{"compound": "monolayer α-In2Se3 (octahedral In down) on a CoSi2 (111) electrode", "method": "ML-r²SCAN+rVV10 with HSE06 band edges", "remark": "this method failed a lab check", "Schottky barrier Φ_n [eV]": -0.38}
{"compound": "monolayer Sb2Te3 on a W (100) electrode", "method": "ML-r²SCAN+rVV10 with HSE06 band edges", "remark": "this method failed a lab check", "Schottky barrier Φ_n [eV]": -0.09}